# Properties predicted by machine learning for materials that may not exist (not calculations)

compound	symmetry	functional	result
SmPtGeBr7	Cmc21	ML-r2SCAN+rVV10	mh 2.21 m₀
bismuth metasilicate (Bi2SiO5)	Cmc21	ML-r2SCAN, averaged at 300 K, over all directions	mean hole effective mass mh* 1.80 m₀